Estimated by a model fitted to DFT

cubic BaNbO₃ (100)/cubic MgAg (100) stack | estimated r²SCAN+rVV10 | separation work 1.2 J/m^2
cubic Cu (111)/cubic TbN (100) stack | estimated r²SCAN+rVV10 (remark: this method failed a lab check: work of separation) | separation work 1.6 J/m^2
cubic CaTe (100)/cubic AlSb (100) stack | estimated r²SCAN+rVV10 | separation work 0.8 J/m^2
orthorhombic FeAl₃Si₂ (001)/cubic Ag (100) stack | estimated r²SCAN+rVV10 | separation work 2.3 J/m^2
orthorhombic W₂C (101)/cubic TiN (100) stack | estimated r²SCAN+rVV10 | separation work 3.3 J/m^2
tetragonal NdSF (001)/SiO₂ (001) (P4₁2₁2) stack | estimated r²SCAN+rVV10 | separation work 1.3 J/m^2
P4/mmm FePd(101) on P63mc BeO(0001)A | estimated r²SCAN+rVV10 (remark: this method failed a lab check: work of separation) | separation work 2.6 J/m^2
Rh(111) on PbO(001) (litharge structure) | estimated r²SCAN+rVV10 (remark: this method failed a lab check: a work of adhesion's change between two substrates) | ideal work of separation (W_sep) 1.3 J/m^2
Cmcm TaB(010) on Pm-3m Sr3SnO(100) | estimated r²SCAN+rVV10 | separation work 2.2 J/m^2
tetragonal TaAs (001)/monoclinic Ir₄Si₅ (100) stack | estimated r²SCAN+rVV10 | separation work 3.3 J/m^2
tetragonal MnO₂ (100)/cubic GeTe (110) stack | estimated r²SCAN+rVV10 | separation work 1 J/m^2
rhombohedral LaCuO₃ (011̄2)/orthorhombic CaTiO₃ (100) stack | estimated r²SCAN+rVV10 (remark: this method failed a lab check: work of separation) | separation work 1.3 J/m^2